Estimates, from a fitted model

# ML-estimated elastic stiffness c_44 [GPa]; ML-estimated average atomic volume [Å³/atom]
SiAu | 41, 17.62
Cs0.8K0.2CdF3 | 22, 17.57
As0.95Sb0.05 | 31, 22.5
CoIn5EuSe2S | 27, 24.3
CrCO3 | 68, 9.39
Al0.8Co3.16Fe3.16W0.88 (Pm-3m) | 130, 12.13
Ti2.24W0.76 (Fd-3m) | 25, 16.79
Si3MoC4 | 130, 10.76
Al0.716Pd0.0594Ni0.93Cu0.2946 | 100, 12.08
RbSi2Br9 | 4.3, 34.6
BiAgCs2F6 | 13, 20.3
IrO | 67, 11.20
PrB2C0.95Pd2N0.05 | 58, 13.04
Cr2NaCs3O8 (P-3m1) | 13, 19.16
Te0.56O0.44S | 12, 23.4